Estimates, from a fitted model

Columns: ML-estimated band gap [eV]; ML-estimated atomic volume Ω [Å^3]; ML-estimated Debye temperature [K]
SrSnN2: 1.83, 14.6, 434
RbLaZnO3: 4.23, 16.9, 320
Co0.18Mn0.82Cr2O4: 2.77, 10.6, 558
LiMg2BBr2O3: 6.77, 18.1, 303
Cd3AsSe4I (P63mc, hexagonal): 2.13, 28, 164
Rb3AlSb2 (Ibam, orthorhombic): 1.21, 40, 138
NaAl3P2S10: 3.43, 23, 289
KAs2I3O13: 3.90, 15.5, 264